Estimates, from a fitted model

Columns: ML-estimated highest phonon frequency [cm⁻¹]; ML-estimated bulk modulus K [GPa]
BaLa2CdS5 (barium lanthanum cadmium sulfide), 335, 58
Zr3Nb5O (zirconium niobium oxide), 444, 161
CdO3Zr, 653, 159
Ta3Fe7Te6S12, 395, 46.9
Ba2BeSb2 (barium beryllium antimonide), 460, 34.3
Ca7Si3S13, 544, 47.6
CuBe2La2O6 (copper beryllium lanthanum oxide), 931, 133
CsK6AlOs3Br22, 303, 11.8